Values estimated by a neural network for known or invented materials

## O₄Sc₂Ta₃ (space group P2₁/c, No. 14)
ML-r2SCAN+rVV10 results
cohesive energy of the solid: 7.45 eV/atom

## Sc3Mn7Ga5Cu7Ni14 (space group P-3)
ML-r2SCAN+rVV10 results
cohesive energy of the solid: 4.47 eV/atom

## MoTi₃V (space group P2₁/m, No. 11)
ML-r2SCAN meta-GGA results
cohesive energy of the solid: 4.92 eV/atom

## Al₅Sr₃ (space group Cmcm, No. 63)
ML-r2SCAN meta-GGA results
cohesive energy of the solid: 3.19 eV/atom

## Eu₂Hg₃MgS₁₂Si₃ (space group P3, No. 143)
ML-r2SCAN+rVV10 results
cohesive energy of the solid: 3.90 eV/atom

## Hf₈Mg₃Si₃Y₄ (space group Cm, No. 8)
ML-r2SCAN meta-GGA results
cohesive energy of the solid: 5.15 eV/atom

## Ag₂HfO₅Ru (space group Pna2₁, No. 33)
ML-r2SCAN+rVV10 results
cohesive energy of the solid: 5.43 eV/atom

## Al₂Pd₃Ti₂ (space group C2/m, No. 12)
ML-r2SCAN meta-GGA results
cohesive energy of the solid: 4.82 eV/atom